A fitted model's guesses for known or invented materials (not simulated directly)

Calculations on yttrium incorporated on the barium sublattice in BaTe4O9 [C2/c, No. 15] (Δμ at the growth limit of lowest defect ΔHf) with ML-r2SCAN with HSE06 band edges (remark: further charges may be stable) yield a formation energy (EF = Eg/2) of 1.5 eV.

With ML-r2SCAN with HSE06 band edges, we obtain for gallium incorporated on the silicon sublattice in Si3N4 [Fd-3m, No. 227] (Δμ at the growth limit of lowest defect ΔHf) (remark: further charges may be stable) a formation energy (EF = Eg/2) of 1.8 eV.